Within ML-r²SCAN and r²SCAN+rVV10, CuSb₆N₂H₄TeCl in Ima2, orthorhombic is found to have a static permittivity of 23. Within ML-r²SCAN and r²SCAN+rVV10, Rb₆Ta₄S₂₅ in C2/c, monoclinic is found to have a static permittivity of 8. Within ML-r²SCAN and r²SCAN+rVV10, ordered AlSb₀.₈P₀.₂ in P2₁, monoclinic is found to have a static permittivity of 11. Li₂MgSiTe₄ in I4̄2m, tetragonal was studied in ML-HSEsol, where its static permittivity equals 8. Within ML-HSE06 hybrid DFT, Li₂Ti₁₂O₂₅ in P1, triclinic is found to have a static permittivity of 29. Within ML-r²SCAN and r²SCAN+rVV10, C10H5Cl4NS2 in P21 is found to have a static permittivity of 3.9. NaBaAsSe₃ in P3̄, trigonal was studied in ML-r²SCAN and r²SCAN+rVV10, where its static permittivity equals 10. BaTlTa2O3N3 in P1 was studied in ML-HSE06 hybrid DFT, where its static permittivity equals 55.